Ge2Te3RhS (P-1, No. 2) was studied in ML-r2SCAN meta-GGA, where its estimated bandgap energy equals 0.00 eV.

the Ta0.9Al0.1O2.4/Ge interface was studied in ML-r2SCAN with hybrid band edges (remark: a learned potential made the glass; this method failed a lab check), where its ΔEc (insulator relative to the semiconductor) equals 1.65 eV.

Within ML-r2SCAN meta-GGA, PSe (C2/m, No. 12) is found to have an average electron effective mass of 0.42 mₑ.

Gd3BiO3(100) (C2/m) covered by CaHCl(001) (P4/nmm) was studied in ML-r2SCAN+rVV10 with HSE06 band edges (remark: 4f levels left out), where its valence band offset of the film with respect to the substrate equals -5.06 eV.

Within ML-r2SCAN+rVV10, MgGeAs2(001) (I-42d) on Co(100) (Fm-3m), coincidence cell 2 (remark: this method failed a lab check) is found to have a work of separation of 2.55 J/m^2.

N on Si's site in Si2ON2 (P321) was studied in ML-HSE06 hybrid DFT (remark: further charges may be stable), where its (0/-) thermodynamic transition level above the valence band edge equals 3.01 eV.

Within ML-r2SCAN with hybrid band edges, the Ba0.5Nb0.5O1.27N0.32/GaN interface (remark: a learned potential made the glass; this method failed a lab check) is found to have a ΔEc (insulator relative to the semiconductor) of 1.38 eV.

Ba2MnPb3O10 (P4/m, No. 83) was studied in ML-r2SCAN meta-GGA, where its average lattice thermal conductivity κL at 300 K without isotope scattering (Boltzmann transport equation, r2SCAN) equals 2.31 W/m·K.

a-Si0.94Al0.06O1.34N0.42 was studied in ML-r2SCAN meta-GGA (remark: a learned potential made the glass), where its static dielectric constant equals 5.00.

Within ML-r2SCAN+U, a neutral Ni vacancy in SrNiV2O7 (P21/c) (Ni-rich) is found to have an energy of formation of 5.40 eV.

a-SiO2–Al2O3–Ta2O5 (85.7 mol% SiO2, 11.4 mol% Al2O3, 2.9 mol% Ta2O5) was studied in ML-r2SCAN meta-GGA (remark: a learned potential made the glass), where its static dielectric constant equals 4.57.

Within ML-r2SCAN+rVV10, ThBr3Cl (C2/m) is found to have an average electron effective mass of 7.1 mₑ.

Within ML-r2SCAN+rVV10, a (112)-oriented Sn5N2 surface (C2/c, No. 15) is found to have a work function φ of 4.27 eV.

Within ML-r2SCAN+rVV10, a Pd(110) contact to ML GeS is found to have an unrelaxed separation energy per unit area of 3.46 J/m^2.

a (1-11)-oriented Ba7As2Te4 surface (P1, No. 1) was studied in ML-r2SCAN+rVV10, where its specific surface energy equals 0.57 J/m^2.

Within ML-HSE06 hybrid DFT, a-SiO2–Al2O3–La2O3 (66.7 mol% SiO2, 25.3 mol% Al2O3, 8 mol% La2O3) (remark: a learned potential made the glass) is found to have an estimated bandgap energy with band tails included of 5.61 eV.

Within ML-r2SCAN+rVV10, the K(110)/fluorite-type NiSi2(111) interface (remark: this method failed a lab check) is found to have a work of separation of 1.21 J/m^2.

Within ML-r2SCAN meta-GGA, one neodymium and one tellurium atom with their lattice sites swapped in Nd2O2Te (I4/mmm, No. 139) (charge: 0) is found to have a swap energy ΔE_swap for two nearby atoms of 11.42 eV.

Within ML-DFT (PBEsol), AlSbSe4 (Cmmm, No. 65) is found to have a formation enthalpy of -0.37 eV/atom.

Within ML-r2SCAN meta-GGA, a crystalline Nb3ZrN4 gate electrode on ZrO2 (remark: a learned potential made the glass; this method failed a lab check) is found to have an effective metal work function of 3.58 eV.

Within ML-r2SCAN+rVV10, amorphous Sn46Se35Ti14Zn5 oxide (remark: a learned potential made the glass) is found to have a formation energy E_f of -1.72 eV/atom.

the In0.5Ga0.5As0.9375Sb0.0625–Al0.0625Ga0.9375Sb heterointerface on GaSb(001) was studied in ML-HSE06 + spin-orbit coupling (remark: this method failed a lab check), where its valence band offset of the first layer with respect to the second layer equals -0.32 eV.

Within ML-r2SCAN with HSE06 band edges, the Nb3In–Ga2AsP(001) interface (remark: this method failed a lab check) is found to have a ΦBn of 0.98 eV.

Sr12TiO8(O2)6 (P-4, No. 81) was studied in ML-HSE06 hybrid DFT, where its estimated bandgap energy equals 4.17 eV.